1. SnCu₂SiS₄ in #31, (010) face, from the bulk band edges: ML-HSE06 VBM depth below vacuum 5.58 eV
2. InAcO₂Se in #11, (001) face, from the bulk band edges: ML-HSE06 VBM depth below vacuum 5.97 eV
3. Hg2Ru3O8 in C2/m, (110) surface, from the bulk band edges: ML-HSE06 VBM depth below vacuum 6.13 eV
4. GeMoSe₅ in #2, (001) face, from the bulk band edges: ML-r2SCAN VBM depth below vacuum 5.37 eV
5. ytterbium arsenate in #141, (110) face, from the bulk band edges: ML-r2SCAN VBM depth below vacuum 8.04 eV
6. zinc metatitanate in #36, (100) face, from the bulk band edges: ML-HSE06 VBM depth below vacuum 7.40 eV
7. AgBaAsS₃ in #14, (101̄) face, from the bulk band edges: ML-r2SCAN+rVV10 VBM depth below vacuum 4.88 eV
8. Ga₅As₄P in #4, (100) face, from the bulk band edges: ML-HSE06 VBM depth below vacuum 5.36 eV
9. Mo₂YCsO₈ in #13, (101) face, from the bulk band edges: ML-HSE06 VBM depth below vacuum 8.38 eV
10. Bi₂AlLiK₂ in #72, (130) face, from the bulk band edges: ML-HSE06 VBM depth below vacuum 3.46 eV
11. Cd₂YbCa₂As₂Se₂ in #166, (112̄6) face, from the bulk band edges: ML-HSE06 VBM depth below vacuum 3.67 eV
12. In₂SiSe in #122, (110) face, from the bulk band edges: ML-HSE06 VBM depth below vacuum 5.33 eV
13. tricalcium tungstate in #148, (112̄0) face, from the bulk band edges: ML-r2SCAN VBM depth below vacuum 5.31 eV
14. VBa₃P₃ in #63, (130) face, from the bulk band edges: ML-r2SCAN VBM depth below vacuum 2.58 eV
15. RuAlSr₄O₈ in #146, (31̄2̄1) face, from the bulk band edges: ML-r2SCAN VBM depth below vacuum 4.34 eV
16. KSr3SbO6 in C2/c, (010) surface, from the bulk band edges: ML-r2SCAN VBM depth below vacuum 3.68 eV
17. AlInPb₂S₅ in #36, (100) face, from the bulk band edges: ML-HSE06 VBM depth below vacuum 6.04 eV
18. CrSi₄O₁₁ in #26, (110) face, from the bulk band edges: ML-r2SCAN+U VBM depth below vacuum 8.60 eV
19. Al₂Ba₃O₆ in #139, (101) face, from the bulk band edges: ML-r2SCAN VBM depth below vacuum 3.87 eV
20. lithium dihydrogen phosphate in #43, (110) face, from the bulk band edges: ML-r2SCAN VBM depth below vacuum 8.12 eV
21. SrSc2SiO6 in P4/nmm, (112) surface, from the bulk band edges: ML-r2SCAN VBM depth below vacuum 6.20 eV
22. HgCuNa₂F₈ in #2, (010) face, from the bulk band edges: ML-r2SCAN VBM depth below vacuum 7.97 eV
23. Sc2GeO5 in Amm2, (001) surface, from the bulk band edges: ML-r2SCAN VBM depth below vacuum 6.37 eV
24. Mg₅O₃Se₂ in #111, (001) face, from the bulk band edges: ML-HSE06 VBM depth below vacuum 6.45 eV